Output of a DFT surrogate for known or invented materials:

When the NaTa0.5Nb0.5O3/LaGaO3 heterojunction, coherently strained to (001)-oriented SrTiO3 is calculated with an ML model of a dielectric-dependent hybrid+SOC (remark: this method failed a lab check), the CBM of LaGaO3 relative to NaTa0.5Nb0.5O3 is 1.98 eV. When β-Al0.5In0.5GaO3/β-Al0.25In0.5Ga1.25O3 on β-Al0.75Ga1.25O3(−201) is calculated with an ML model of a dielectric-dependent hybrid+SOC (remark: this method failed a lab check), the CBM of β-Al0.25In0.5Ga1.25O3 relative to β-Al0.5In0.5GaO3 is -0.13 eV. When the β-Al0.75In0.25GaO3/β-Al0.75In0.5Ga0.75O3 heterojunction, coherently strained to (001)-oriented β-AlGaO3 is calculated with an ML model of a dielectric-dependent hybrid+SOC (remark: this method failed a lab check), the CBM of β-Al0.75In0.5Ga0.75O3 relative to β-Al0.75In0.25GaO3 is -0.47 eV. When the KNbO3/K0.5Ag0.5NbO3 heterojunction, coherently strained to (001)-oriented SrZr0.5Hf0.5O3 is calculated with an ML model of a dielectric-dependent hybrid+SOC (remark: this method failed a lab check), the CBM of K0.5Ag0.5NbO3 relative to KNbO3 is 0.03 eV. We ran an ML model of a dielectric-dependent hybrid+SOC on the β-Al0.5In0.25Ga1.25O3/β-AlIn0.5Ga0.5O3 heterojunction, coherently strained to (010)-oriented β-AlIn0.25Ga0.75O3 (remark: this method failed a lab check) and found that its CBM of β-AlIn0.5Ga0.5O3 relative to β-Al0.5In0.25Ga1.25O3 is -0.21 eV. When the LaAl0.5Lu0.5O3/BaZr0.25Ti0.75O3 heterojunction, coherently strained to (001)-oriented SrTiO3 is calculated with an ML model of a dielectric-dependent hybrid+SOC (remark: this method failed a lab check), the CBM of BaZr0.25Ti0.75O3 relative to LaAl0.5Lu0.5O3 is -3.40 eV. We ran an ML model of a dielectric-dependent hybrid+SOC on the β-In0.25Ga1.75O3/β-AlGaO3 heterojunction, coherently strained to (−201)-oriented β-AlGaO3 (remark: this method failed a lab check) and found that its CBM of β-AlGaO3 relative to β-In0.25Ga1.75O3 is 1.00 eV. We ran an ML model of a dielectric-dependent hybrid+SOC on NaSbO3/CaTiO3 on BiAlO3(001) (remark: this method failed a lab check) and found that its CBM of CaTiO3 relative to NaSbO3 is 1.05 eV. When the Ba0.5Pb0.5Hf0.25Sn0.75O3/Sr0.5Pb0.5Sn0.75Ti0.25O3 heterojunction, coherently strained to (001)-oriented BiAl0.5Y0.5O3 is calculated with an ML model of a dielectric-dependent hybrid+SOC (remark: this method failed a lab check), the CBM of Sr0.5Pb0.5Sn0.75Ti0.25O3 relative to Ba0.5Pb0.5Hf0.25Sn0.75O3 is 0.20 eV. When the β-Al0.5Ga1.5O3/β-Al0.5In0.25Ga1.25O3 heterojunction, coherently strained to (001)-oriented β-In0.5Ga1.5O3 is calculated with an ML model of a dielectric-dependent hybrid+SOC (remark: this method failed a lab check), the CBM of β-Al0.5In0.25Ga1.25O3 relative to β-Al0.5Ga1.5O3 is -0.12 eV. When the YAl0.25In0.75O3/LaGa0.5Sc0.5O3 heterojunction, coherently strained to (001)-oriented SrSn0.25Ti0.75O3 is calculated with an ML model of a dielectric-dependent hybrid+SOC (remark: this method failed a lab check), the CBM of LaGa0.5Sc0.5O3 relative to YAl0.25In0.75O3 is 1.19 eV. When the CaSn0.25Ti0.75O3/Sr0.5Pb0.5Hf0.25Ti0.75O3 heterojunction, coherently strained to (001)-oriented Ba0.5Pb0.5Hf0.25Sn0.75O3 is calculated with an ML model of a dielectric-dependent hybrid+SOC (remark: this method failed a lab check), the CBM of Sr0.5Pb0.5Hf0.25Ti0.75O3 relative to CaSn0.25Ti0.75O3 is -0.15 eV. When the PbSnO3/AgNbO3 heterojunction, coherently strained to (001)-oriented BaTiO3 is calculated with an ML model of a dielectric-dependent hybrid+SOC (remark: this method failed a lab check), the CBM of AgNbO3 relative to PbSnO3 is -0.64 eV. When the β-Al1.5Ga0.5O3/β-Al1.25Ga0.75O3 heterojunction, coherently strained to (001)-oriented β-Ga2O3 is calculated with an ML model of a dielectric-dependent hybrid+SOC (remark: this method failed a lab check), the CBM of β-Al1.25Ga0.75O3 relative to β-Al1.5Ga0.5O3 is -0.17 eV. We ran an ML model of a dielectric-dependent hybrid+SOC on the SrHfO3/CaZr0.75Ti0.25O3 heterojunction, coherently strained to (001)-oriented YInO3 (remark: this method failed a lab check) and found that its CBM of CaZr0.75Ti0.25O3 relative to SrHfO3 is -1.26 eV. We ran an ML model of a dielectric-dependent hybrid+SOC on the K0.5Na0.5NbO3/KTa0.75Nb0.25O3 heterojunction, coherently strained to (001)-oriented SrTiO3 (remark: this method failed a lab check) and found that its CBM of KTa0.75Nb0.25O3 relative to K0.5Na0.5NbO3 is 0.28 eV.